Estimates, from a fitted model

Columns: ML-estimated bulk modulus [GPa]; ML-estimated enthalpy of formation from the elements [eV/atom]; ML-estimated volume per atom [Å³]; ML-estimated total thermal conductivity [W/(cm K)]
Si2O3 is 38.1, -2.7, 14.16, 0.141
In4Si2I2O9 is 83, -2.1, 16.03, 0.0299
Yb0.5Ti0.5 is 44.7, -0.01, 25.4, 0.205
In0.7Al0.3N is 153, -0.53, 13.65, 0.218
Si4Pt5 is 204, -0.65, 14.84, 0.107
Sr3In(BO3)3 is 89, -2.9, 12.36, 0.0205
SnBa6TeP4S16 is 31.1, -1.4, 26.7, 0.0067
IrLu3Si3 is 124, -1.0, 18.84, 0.0430
Cr2Mn3Nd3Ba2O15 is 140, -2.9, 12.23, 0.0267
LuSbP is 75, -0.9, 22.6, 0.119
TmMn6Cd6 is 75, -0.04, 18.41, 0.116
cubic TeSi6 (Pm-3m, no. 221) is 66, -0.01, 21.0, 0.116
K2SBr6 is 16.4, -0.9, 30.6, 0.0071
cubic Cu23K4 (Pm-3n, no. 223) is 78, 0.06, 15.52, 0.82
Cu1.5Ga1.5S4 (Fd-3m) is 72, -0.63, 18.55, 0.0222
trigonal NiLa0.8Te1.2 (P-3m1, no. 164) is 61, -1.0, 24.1, 0.0151
cubic TmO6 (Pm-3m, no. 221) is 30.7, -1.0, 14.28, 0.0197
Na2BiI3O10 is 38.0, -0.9, 15.83, 0.0079
Sc2P is 93, -1.2, 19.30, 0.116
Ba2NdCu4In8 is 58, -0.36, 23.3, 0.201
rhombohedral Fe0.86V1.14O3 (R-3c, no. 167) is 170, -2.2, 10.12, 0.0398
Mn7CeO12 is 171, -2.3, 10.48, 0.0368
ErAs12Ru4 is 136, -0.47, 17.89, 0.0304
Sc1.49Zr0.1F2.51 is 75, -3.5, 13.59, 0.0270
Cr5O6 is 163, -2.1, 10.03, 0.078
Ga4O is 64, -0.59, 17.79, 0.099
Cd3Cs2Se4 is 22.7, -1.0, 31.8, 0.0065
CoSb2S4 is 32.1, -0.36, 21.7, 0.0138
Fe5Si4 is 183, -0.35, 11.64, 0.0484
BiTiCrO is 78, -1.3, 16.66, 0.0353
orthorhombic InBMo (Cmcm, no. 63) is 177, -0.20, 13.94, 0.271
ErAsO4 is 144, -2.7, 12.83, 0.092